A fitted model's guesses for known or invented materials (not calculations)

BaSrMgBi2 (space group Cmc21), Pd on Bi's site by ML-r2SCAN+rVV10 with HSE06 band edges (remark: further charges may be stable) -> (0/1-) defect level above the top of the valence band 0.37 eV
hexagonal Ag2CuBr3 (space group P6_3/m) by ML-r2SCAN+rVV10 -> formation enthalpy -0.36 eV per atom